Estimates, from a fitted model

Columns: ML-estimated static permittivity; ML-estimated electronic permittivity; ML-estimated formation energy [eV/atom]
NiGeO3 | 10.0, 3.89, -1.72
CsNiH3 | 8.4, 3.77, -0.20
Dy3Te3BiO3 | 33.7, 10.1, -2.31
ZnH2TeO4 | 9.6, 3.47, -1.26
Ho3Ta3Ge3Bi2O21 | 34.4, 4.63, -2.71
Cs12GdFe7O18 | 11.6, 3.53, -1.88
CsB | 8.9, 4.88, 0.10
Ca4NdGa3O10 | 13.1, 3.37, -2.97